Task: estimate the ML-HSEsol result for Tl9Er2NdSe9 (P-1, triclinic) (remark: without LO-TO splitting).
Answer: top optical phonon 169 cm⁻¹

Task: estimate the ML-r²SCAN result for W3Nb8OsO32 (P1, triclinic).
Answer: predicted band gap 0.58 eV